Machine-learning estimates, not calculations

tetragonal ZrSiO₄ (110)/tetragonal CuAlTe₂ (001) | estimated r2SCAN+rVV10 | work of interfacial separation: 0.24 J m⁻²
Ce (111)–NbN (110) interface | estimated r2SCAN+rVV10 (remark: this method has passed no lab check, and failed one on pairs that react) | work of separation (WoS): 3.59 J m⁻²